Neural-network predictions for real and hypothetical materials (not simulated directly):

[ML-DFT (r2SCAN)] PdCdTeO6 (No. 1): Debye temperature from the mean phonon frequency = 734 K